Surrogate-model predictions

* 4H-SiC [P63mc], F substituting for Si and K occupying one Si site side by side: estimated HSE06 association energy for F_Si(+1) + K_Si(0) → F_Si–K_Si(+1) 3.04 eV
* InGaAs2 [P-4m2], interstitial titanium diffusion, ordered zinc-blende, charge +4: ML-estimated r2SCAN activation energy for migration 1.53 eV
* cubic Sc2O3 [Ia-3], Cd at a Sc site beside a C atom occupying an O site: surrogate HSE06 (remark: shallow levels aren't counted) depth of the 0/-1 level below the CBM 2.23 eV
* cubic diamond (C), complex of a F_i interstitial and an O_i interstitial: ML-estimated HSE06 (remark: shallow levels aren't counted) -1/-3 level relative to the VBM 5.11 eV
* Hf0.5Zr0.5O2 in hafnia's polar orthorhombic form, with Hf and Zr in alternate (001) planes, Cr_i interstitial beside substitutional Cu on the Zr sublattice: surrogate HSE06 defect-pair binding energy for Cu_Zr(-2) + Cr_i(+1) → Cu_Zr–Cr_i(-1) 2.1 eV
* MgO [Fm-3m], Li replacing a Mg atom paired with S at an O site: surrogate HSE06 charge-conserving binding energy for Li_Mg(-1) + S_O(+2) → Li_Mg–S_O(+1) 1.76 eV
* molybdenite (MoS₂) [P6₃/mmc, no. 194], vanadium interstitial complexed with a tin substitutional on molybdenum: estimated DFT-HSE06 complex binding energy for (Sn_Mo–vanadiumᵢ)× from Sn_Mo′′ + vanadiumᵢ•• (> 0 is attractive) 1.94 eV
* β-Si3N4, complex of Br occupying one N site and one Hf atom in place of a host Si atom at nearest-neighbour separation: surrogate HSE06 (remark: shallow levels aren't counted) transition level below conduction band (-1/-2) 0.99 eV
* orthorhombic Si2N2O, Sb_Si-Zr_Si complex: surrogate HSE06 binding energy associated with Sb_Si(-1) + Zr_Si(-2) → Sb_Si–Zr_Si(-3) -0.04 eV
* HfSiO4 [I41/amd], Al_Si substitution paired with magnesium on the hafnium site: surrogate HSE06 (remark: shallow levels aren't counted) energy of the 0/-1 transition above the valence band top 0.88 eV
* Si, vacancy-mediated Ga_Si (V_Si partner) [-2], diamond-cubic: ML-estimated r2SCAN kinetic barrier to long-range diffusion 1.14 eV
* tetragonal GeO2, N_O-Li_i pair: ML-estimated HSE06 (remark: shallow levels aren't counted) energy of the +6/+4 transition below the conduction band bottom 3.65 eV
* GaP [F-43m], P-site N with an adjacent P vacancy [-1], zinc-blende: surrogate r2SCAN migration enthalpy 2.62 eV
* cubic AlAs, C_Al-Cl_As pair: ML-predicted HSE06 (remark: shallow levels aren't counted) transition level above valence band (+3/+2) 0.32 eV
* monoclinic ZrO2, iodine replacing an oxygen atom paired with an extra, interstitial fluorine atom: ML-predicted HSE06 binding energy (positive if they attract) (between neutral defects) 4.38 eV
* germanium, P_Ge-Sr_Ge pair: surrogate HSE06 (remark: shallow levels aren't counted) ε(0/-1) above the valence band maximum 0.28 eV
* zinc-blende InP, nearest-neighbor pair of substitutional titanium on the indium sublattice and arsenic on the indium site: surrogate HSE06 reaction energy gain for As_In(0) + Ti_In(0) → As_In–Ti_In(0) 0.19 eV
* ZnTe, Hf(i) in charge state +2, zinc-blende: ML-predicted r2SCAN long-range migration barrier 1.57 eV
* zinc-blende GaAs [F-43m], extra, interstitial C atom beside Ga in place of one As atom: ML-estimated HSE06 charge-neutral pair binding energy 1.87 eV
* ZnS [F-43m], Si hopping via vacancies, zinc-blende, on Zn's site, paired with a vacancy of Zn, charge 0: surrogate r2SCAN migration energy 2.21 eV
* alpha-SnO, complex of a Na atom occupying a Sn site and a Si_Sn substitution: surrogate HSE06 pair binding energy for a Fermi level at the conduction band's bottom 0.2 eV
* zinc-blende CdTe [F-43m], one Co atom in an interstitial position next to interstitial Cr: estimated HSE06 neutral binding energy 0.34 eV
* ZnSe [F-43m], Sn migration by the interstitial mechanism, zinc-blende, charge +1: ML-r2SCAN diffusion barrier 0.77 eV
* wurtzite GaN, Na_i-Ni_i complex: ML-estimated HSE06 binding energy (positive if they attract) (Fermi level at the valence band's top) -0.85 eV
* polar orthorhombic HfO2, Sc_Hf-Ta_Hf complex: ML-predicted HSE06 reaction energy gain for Sc_Hf(-1) + Ta_Hf(+1) → Sc_Hf–Ta_Hf(0) 0.26 eV
* β-Ga2O3 [C2/m], substitutional Mg on the Ga sublattice beside substitutional B on the Ga sublattice: ML-predicted HSE06 binding energy (positive if they attract) (B_Ga(+1) + Mg_Ga(0) → B_Ga–Mg_Ga(+1)) 0.58 eV
* ceria (CeO2) [Fm-3m], 1NN complex of Ag occupying one Ce site with As on the Ce sublattice: estimated HSE06 (remark: shallow levels aren't counted) energy of the +2/+1 transition above the valence band top 0.49 eV
* wurtzite ZnO, Ti_Zn + V_Zn complex with charge 0: estimated HSE06 activation energy for migration 1.52 eV
* SnO2, Be_Sn bound to a nearest-neighbour Sn vacancy in the -6 charge state, rutile: ML-r2SCAN kinetic barrier to long-range diffusion 1.84 eV
* α-Al2O3, Mg atom occupying an Al site paired with a Fe interstitial: ML-predicted HSE06 (remark: shallow levels aren't counted) +2/+1 level, VBM-referenced 2.06 eV
* hexagonal La2O3, K at an interstitial site directly beside C occupying one La site: ML-estimated HSE06 defect-pair binding energy for C_La(-4) + K_i(+1) → C_La–K_i(-3) 1.57 eV
* crystalline InGaZnO4, with Ga and Zn ordered in rows, 1NN complex of a single Li atom replacing Zn with a single W atom replacing Zn: ML-estimated HSE06 binding energy (positive if they attract) (Fermi level at the conduction band's bottom) 0.53 eV